Surrogate-model predictions for real and hypothetical materials:

A (1 1 0)-oriented surface of VCl4 (space group C2/m) was studied in ML-r2SCAN+rVV10, where its ionization energy equals 7.45 eV. YF3(101) deposited on FeAs2(001) was studied in ML-r2SCAN+rVV10 with HSE06 band edges, where its valence offset (film less substrate) equals -5.99 eV. Mg3Se2S (space group Cc) was studied in ML-r²SCAN, where its static permittivity equals 6.6. Within ML-r2SCAN+rVV10, Ta11V7Mo3Se38S4 (space group R3m) is found to have a plasma frequency of 0.72 eV. The cobalt interstitial (Co_i) in BiNbO4 (space group Pnna) was studied in an ML model of the study of a defect (r2SCAN, against HSE06's band edges) (remark: further charges may be stable), where its defect's formation energy in mid-gap, under the growth that favours it equals -0.06 eV. The (101) surface of Na2CdF6 (space group Pnnm) was studied in ML-r²SCAN, where its ionization energy equals 8.50 eV. Within ML-r2SCAN+rVV10, glassy 72.9HfO2–10.6La2O3–7.1Ta2O5–9.4ZrO2 (mol%) (remark: a learned potential made the glass) is found to have a formation energy of -3.67 eV/atom. Within ML-r²SCAN, amorphous SiO2/HfO2 with an oxide layer of 75% Ce and 25% Ho (remark: a learned potential made the glass; this method failed a lab check; the HfO2 is largely crystalline) is found to have a threshold shift of -0.448 V. Fluorine replacing oxygen (FO) in MgZn7O8 (space group Cm) was studied in ML-r2SCAN with HSE06 band edges (remark: further charges may be stable), where its transition level above valence band (+1/0) equals 2.79 eV. Within ML-PBEsol, a neutral silicon vacancy (VSi) in Sr3AgSi3 (space group C2/m) (Si-rich chemical potentials) is found to have a defect formation energy of 1.71 eV. Within ML-r²SCAN, V4ZnCd2Cu6As2S9 (space group P1) is found to have a bulk modulus of 76 GPa. Within ML-r2SCAN+rVV10, Se in dilute solid solution in Te (space group R-3m) is found to have a heat of solution from its element of -0.09 eV. Within ML-r2SCAN+rVV10, SnTe in bilayer form (remark: this method failed a lab check) is found to have a work of separation of 0.387 J/m². Within ML-r²SCAN, a (1 1 2)-oriented surface of K4RuO4 (space group I4/m) (from the bulk band edges) is found to have an ionization energy of 2.55 eV. MgNi2In (space group Fm-3m) was studied in ML-r²SCAN, where its energy of formation equals -0.18 eV/atom. Within ML-r2SCAN+rVV10, Sn2TeS3 (space group Cm) is found to have a bulk modulus of 32.8 GPa. CaMgZn (space group P6/mmm) was studied in ML-r²SCAN, where its energy of formation equals -0.17 eV/atom. Within an ML model of the study of a defect (r2SCAN+rVV10, against HSE06's band edges), the hydrogen interstitial (H_i) in Ba2ScTaS6 (space group R-3m) (remark: further charges may be stable) is found to have a defect's formation energy in mid-gap, under the growth that favours it of 0.42 eV. VMo2Si6 (space group C222) was studied in ML-r²SCAN, where its shear modulus equals 171 GPa. Within ML-r²SCAN, Hf6MnSn2 (space group P-62m) is found to have a plasma frequency of 2.74 eV. Within ML-r2SCAN+rVV10 with HSE06 band edges, F-43m ZnSe(110) on Pnma GeS(100) is found to have a valence offset (film less substrate) of -0.96 eV. Within ML-r²SCAN, the Ir2P/AlGaAs2(001) interface is found to have an interface energy of 0.80 J/m². CaTa2F12 (space group P2_1) was studied in ML-r2SCAN+rVV10, where its mean electron mass equals 17.6 m_e. Gd3W3Se8I3O4 (space group I4mm) was studied in ML-r2SCAN+U, where its bulk modulus equals 32.0 GPa. Within ML-r2SCAN+rVV10, Y3RuSb6 (space group P2_1/c) is found to have a shear modulus of 37.0 GPa. Within ML-r²SCAN, Tb2MoRu3 (space group P6_3/mmc) is found to have an energy of formation of -0.28 eV/atom. the TiGa3/Si(110) interface, with Sn segregation was studied in ML-r²SCAN, where its interface energy equals 1.03 J/m². single-layer BiOI in contact with TiS2 was studied in ML-r2SCAN+rVV10, where its unrelaxed work of separation equals 0.24 J/m². amorphous Si67W25La8 oxide was studied in ML-r²SCAN (remark: a learned potential made the glass), where its static dielectric constant equals 6.05. glassy Ge20As11S69 was studied in ML-HSE06 (remark: a learned potential made the glass), where its estimated gap without tail states equals 3.10 eV. Al2H3F3 (space group R32) was studied in ML-r²SCAN, where its hole mass equals 1.78 m_e. Within ML-r2SCAN+rVV10, Rb2PdBr4F2 (space group C2/m) is found to have a hole mass of 1.21 m_e.